Estimates from a network trained on simulations.

compound; symmetry; case; method; result
Ti; P6/mmm; dilute Zr solute; ML-DFT-r2SCAN; solution energy relative to the elemental solute 0.3 eV
V₄PS₈(0001) surface; R3m, No. 160; -; ML-r²SCAN+rVV10; E_vac − EF 5.8 eV